Q: What does ML-r2SCAN+rVV10 give for the hexagonal Nb₃Te₄ (10-10)/ferroelectric orthorhombic ZrO₂ (100) interface?
A: The shortest nearest-neighbour distance across the interface is 2.09 angstrom.

Q: What does ML-r2SCAN+rVV10 give for Fd-3m C(100) on I41/amd NbBO4(110), fit 2?
A: The shortest nearest-neighbour distance across the interface is 1.37 angstrom.

Q: What does ML-r2SCAN+rVV10 give for the hexagonal Hf₂S (0001)/rhombohedral BaSnF₆ (01-12) interface, coincidence cell 2?
A: The shortest nearest-neighbour distance across the interface is 2.05 angstrom.

Task: estimate the ML-r2SCAN+rVV10 result for I4/mmm Ba2ZrO4(001) on Cmc21 Si2N2O(010).
Answer: shortest nearest-neighbour distance across the interface 1.63 angstrom

Task: estimate the ML-r2SCAN+rVV10 result for the tetragonal ZrO₂ (100)/monoclinic LaTaO₄ (100) interface.
Answer: shortest nearest-neighbour distance across the interface 2.17 angstrom

Q: What does ML-r2SCAN+rVV10 give for the α2-Ti₃Al (0001)/rhombohedral BiI₃ (01-12) interface?
A: The shortest nearest-neighbour distance across the interface is 2.67 angstrom.

Q: What does ML-r2SCAN+rVV10 give for the hexagonal Pt₂B (0001)/tetragonal CrO₂ (100) interface?
A: The shortest nearest-neighbour distance across the interface is 1.97 angstrom.

Task: estimate the ML-r2SCAN+rVV10 result for Pbam Pb3O4(110) on Fm-3m PbS(111).
Answer: shortest nearest-neighbour distance across the interface 2.59 angstrom

Q: What does ML-r2SCAN+rVV10 give for the trigonal TiTe₂ (0001)/tetragonal AlInP₂ (112) [zincblende (110)] interface?
A: The shortest nearest-neighbour distance across the interface is 3.30 angstrom.

Q: What does ML-r2SCAN+rVV10 give for the rhombohedral PdCoO₂ (0001)/bcc Mo (110) interface, coincidence cell 2?
A: The shortest nearest-neighbour distance across the interface is 2.47 angstrom.

Q: What does ML-r2SCAN+rVV10 give for the zinc-blende BeTe (100)/cubic CoAl (100) interface, coincidence cell 4?
A: The shortest nearest-neighbour distance across the interface is 2.08 angstrom.

Task: estimate the ML-r2SCAN+rVV10 result for Cmcm ZrSi2(010) on Fd-3m ZnGa2O4(100).
Answer: shortest nearest-neighbour distance across the interface 1.94 angstrom

Q: What does ML-r2SCAN+rVV10 give for the pyrite-type PdAs₂ (110)/rhombohedral Bi₂Se₃ (0001) interface?
A: The shortest nearest-neighbour distance across the interface is 2.54 angstrom.

Q: What does ML-r2SCAN+rVV10 give for P6/mmm LaZn5(10-10) on P-3m1 SrMg2Sb2(0001)?
A: The shortest nearest-neighbour distance across the interface is 2.65 angstrom.

Task: estimate the ML-r2SCAN+rVV10 result for I4/mmm Ca4P2O(001) on I-42d CuBS2(101).
Answer: shortest nearest-neighbour distance across the interface 2.21 angstrom

Task: estimate the ML-r2SCAN+rVV10 result for the cubic Nb₃Sn (111)/cubic PbS (100) interface.
Answer: shortest nearest-neighbour distance across the interface 2.41 angstrom

Task: estimate the ML-r2SCAN+rVV10 result for the cubic Rb₂O (110)/orthorhombic GeS (100) interface.
Answer: shortest nearest-neighbour distance across the interface 1.74 angstrom

Task: estimate the ML-r2SCAN+rVV10 result for the hexagonal CdS (10-10)/trigonal ZrS₂ (0001) interface.
Answer: shortest nearest-neighbour distance across the interface 2.91 angstrom

Task: estimate the ML-r2SCAN+rVV10 result for the orthorhombic BeSiN₂ (010)/cubic GeTe (111) interface.
Answer: shortest nearest-neighbour distance across the interface 1.99 angstrom

Task: estimate the ML-r2SCAN+rVV10 result for I4/mmm Dy2O2Te(103) on Pm-3m SrZrO3(110).
Answer: shortest nearest-neighbour distance across the interface 2.12 angstrom

Q: What does ML-r2SCAN+rVV10 give for the L21 Co₂FeAl (111)/rhombohedral Sb (0001) interface?
A: The shortest nearest-neighbour distance across the interface is 2.50 angstrom.

Task: estimate the ML-r2SCAN+rVV10 result for the trigonal SrMg₂Sb₂ (0001)/cubic Rb₂S (110) interface.
Answer: shortest nearest-neighbour distance across the interface 2.41 angstrom

Task: estimate the ML-r2SCAN+rVV10 result for the hexagonal V₂AlC (0001)/tetragonal Si₃Ge (112) [diamond structure (110)] interface.
Answer: shortest nearest-neighbour distance across the interface 2.37 angstrom

Q: What does ML-r2SCAN+rVV10 give for the C15 PrMg₂ (100)/cubic GaAs (110) interface?
A: The shortest nearest-neighbour distance across the interface is 2.64 angstrom.

Q: What does ML-r2SCAN+rVV10 give for the orthorhombic CsS (011)/hexagonal Ti (0001) interface?
A: The shortest nearest-neighbour distance across the interface is 2.44 angstrom.

Task: estimate the ML-r2SCAN+rVV10 result for the monoclinic CuAl (10-1)/trigonal La₂O₃ (01-11) interface.
Answer: shortest nearest-neighbour distance across the interface 1.80 angstrom

Q: What does ML-r2SCAN+rVV10 give for the rhombohedral Bi (0001)/SiO₂ (100) (P4₃2₁2) interface?
A: The shortest nearest-neighbour distance across the interface is 2.19 angstrom.

Q: What does ML-r2SCAN+rVV10 give for the rhombohedral KHoS₂ (10-14)/orthorhombic MgB₇ (001) interface, coincidence cell 2?
A: The shortest nearest-neighbour distance across the interface is 2.03 angstrom.

Task: estimate the ML-r2SCAN+rVV10 result for I4/mmm SrO2(001) on P-3m1 CaMg2Sb2(0001).
Answer: shortest nearest-neighbour distance across the interface 1.97 angstrom

Task: estimate the ML-r2SCAN+rVV10 result for the hexagonal NaO (10-10)/orthorhombic BaTiO₃ (010) interface, coincidence cell 2.
Answer: shortest nearest-neighbour distance across the interface 2.07 angstrom

Task: estimate the ML-r2SCAN+rVV10 result for I41/a CaWO4(001) on Fm-3m Xe(111).
Answer: shortest nearest-neighbour distance across the interface 3.48 angstrom

Task: estimate the ML-r2SCAN+rVV10 result for Fd-3m MgCu2(110) on Fd-3m Si(111).
Answer: shortest nearest-neighbour distance across the interface 2.30 angstrom